Surrogate-model predictions

P2/c ScNbO4(010) on F-43m BAs(110) | estimated r2SCAN+rVV10 | work of separation 0.55 J/m²
P-43n Ag3PO4(110) on Fddd Sc2Te3(001) | estimated r2SCAN+rVV10 | work of separation 1.18 J/m²
Pnma Ni2Si(001) on F-43m AlSb(110) | estimated r2SCAN+rVV10 (remark: this method failed a lab check: work of separation) | work of separation 2.13 J/m²
Ni$_3$N(10$\bar{1}$1) deposited on PbZrO$_3$(001) | estimated r2SCAN+rVV10 (remark: this method failed a lab check: work of separation) | work of separation 2.11 J/m²